These calculated values have been blurred a little, so none is exact.

The migration barrier ΔEm in all three dimensions (upper limit) that approximate r²SCAN assigns to sulfur diffusing interstitially in θ-Al2O3 (q = -2) is 4.79 eV.
The table lists the approximate r²SCAN 3D migration energy barrier Em for iron diffusing interstitially in zinc-blende ZnTe (q = +1, unpaired electrons: 3) (remark: The search reached its limit of time before it had tried every likely hop, so a lower path is likelier than usual) as 0.39 eV.
For reference, the approximate r²SCAN minimum energy found with respect to the nearest pair for charge -2 and defect–defect distance 5.36 Å for a strontium-for-lanthanum substitution complexed with a strontium-for-lanthanum substitution in rhombohedral perovskite LaAlO3 is about 0.09 eV.
Approximate r²SCAN (VASP, relaxed) change in electron Schottky barrier height for S for Ge in plane 2 (site 4, with 2 Ge and 2 Si as neighbours) at a contact of amorphous Ti0.33(Si,Ge)0.67 on Si0.5Ge0.5, sample 2: -0.85 eV.
For a system consisting of cobalt diffusing interstitially in zircon-type ZrSiO4 (q = +3) (remark: At the highest saddle the closed shell isn't the lowest electronic state; If the spin changes on the way, to 4 unpaired electrons, the barrier in r2SCAN could be as low as 1.07 eV; If the spin changes on the way, to 4 unpaired electrons, the barrier in HSE06 could be as low as 0.86 eV; If the spin changes on the way, to 2 unpaired electrons, the barrier in r2SCAN in the smaller cell could be as low as 1.23 eV), the approximate r²SCAN migration barrier ΔEm in all three dimensions (upper limit) is 4.25 eV.
With approximate r²SCAN (VASP, unrelaxed, k points: 2, spin orbit: False), the segregation energy with respect to a bulk site for In substituting for Ge in plane 4 (site 3, 2 Ge and 2 Si neighbors) at the a-Ti0.50(Si,Ge)0.50/Si0.5Ge0.5 interface, sample 10 is -0.5 eV.
Approximate r²SCAN+rVV10 with HSE06 band edges conduction band offset of BaS with respect to InP for Fm-3m BaS(100) on F-43m InP(110): about 0.8 eV.
The approximate HSE06+SOC data give the valence band offset of In0.9375Ga0.0625P with respect to In0.5625Ga0.4375As for In0.9375Ga0.0625P/In0.5625Ga0.4375As on InP(110) as -0.4 eV.
For CuScO2 (10-10)/BP (110), the approximate r²SCAN+rVV10 with HSE06 band edges conduction band offset of CuScO2 with respect to BP is 1.08 eV.
Using approximate r²SCAN (Ansatz, unrelaxed, k points: 4), we find that the change in electron Schottky barrier height for sample 12 of Si0.5Ge0.5 contacted by amorphous Ti0.50(Si,Ge)0.50 with the Si atom at site 1 of plane 1 (adjacent to 2 Ge and 2 Si) replaced by As is about -0.43 eV.
